Formula, Theory, Remark, Work of separation [J/m^2]
Bi(0001) on Ni2Si(101) (Co2Si structure), ML-r2SCAN+rVV10, this method failed a lab check, 1.35
interface between Pb (111) and YF3 (010), ML-r2SCAN+rVV10, this method failed a lab check, 0.26
interface between Tl (0001) and Sn-terminated SrSnO3 (010), ML-r2SCAN+rVV10, this method failed a lab check, 0.98
interface between Pd (001) and Nb2C (01−11), ML-r2SCAN+rVV10, this method failed a lab check, 4.40
interface between Cu (001) and HfSi2 (111), ML-r2SCAN+rVV10, this method failed a lab check, 2.86
Ir(111) on Ta2C(01−11) (anti-CdI2 structure), ML-r2SCAN+rVV10, this method failed a lab check, 4.97
interface between W (110) and Ni2B (101), ML-r2SCAN+rVV10, this method failed a lab check, 5.22
interface between Pt (111) and Mo5Si3 (101), ML-r2SCAN+rVV10, this method failed a lab check, 4.65
V(110) on CaO(001) (rock salt structure), ML-r2SCAN+rVV10, this method failed a lab check, 1.25
interface between CuZn (110) and OsB2 (110), ML-r2SCAN+rVV10, this method failed a lab check, 3.12
interface between Cd (0001) and LaAlO3 (10−14), ML-r2SCAN+rVV10, this method failed a lab check, 0.63
interface between Mg (0001) and IrSi (010), ML-r2SCAN+rVV10, this method failed a lab check, 2.77
interface between Mg (0001) and C54-type TiSi2 (010), ML-r2SCAN+rVV10, this method failed a lab check, 1.78
interface between Nb (110) and graphite-type C (0001), ML-r2SCAN+rVV10, this method failed a lab check, 1.36
interface between K (110) and Li-terminated LiAlO2 (101), ML-r2SCAN+rVV10, this method failed a lab check, 0.38
interface between Pd (001) and B-terminated Mo2B (001), ML-r2SCAN+rVV10, this method failed a lab check, 4.45
interface between Ag (111) and OsB2 (210), ML-r2SCAN+rVV10, this method failed a lab check, 2.28
interface between Al (111) and TaN-terminated Ta2N (10−11), ML-r2SCAN+rVV10, this method failed a lab check, 2.37
interface between Na (110) and ScPO4 (100), ML-r2SCAN+rVV10, this method failed a lab check, 0.56
interface between In (101) and BaSO4 (001), ML-r2SCAN+rVV10, this method failed a lab check, 0.31
interface between AgMg (110) and Ti-terminated Ti5Si3 (0001), ML-r2SCAN+rVV10, this method failed a lab check, 2.19
interface between Ga (010) and PtCoO2 (01−12), ML-r2SCAN+rVV10, this method failed a lab check, 2.12
interface between Ga (010) and Sr-terminated SrHfO3 (101), ML-r2SCAN+rVV10, this method failed a lab check, 1.13
interface between Rh (111) and N-terminated Ti3AlN (001), ML-r2SCAN+rVV10, this method failed a lab check, 4.46
interface between Hf (0001) and Pd-terminated PdCoO2 (0001), ML-r2SCAN+rVV10, this method failed a lab check, 6.18
interface between Ni (111) and B-terminated AlB2 (10−14), ML-r2SCAN+rVV10, this method failed a lab check, 3.78
interface between Pb (111) and LaAlO3 (10−10), ML-r2SCAN+rVV10, this method failed a lab check, 0.47
interface between TiAl (101) and MgTiO3 (0001), ML-r2SCAN+rVV10, this method failed a lab check, 1.47
interface between Cu (111) and PdCoO2 (01−11), ML-r2SCAN+rVV10, this method failed a lab check, 2.23
interface between Be (0001) and VSi2 (11−21), ML-r2SCAN+rVV10, this method failed a lab check, 2.85
Ce(001) on ZrO2(−111) (baddeleyite structure), ML-r2SCAN+rVV10, this method failed a lab check, 1.77
interface between Ba (110) and Ca-terminated CaTiO3 (010), ML-r2SCAN+rVV10, this method failed a lab check, 1.01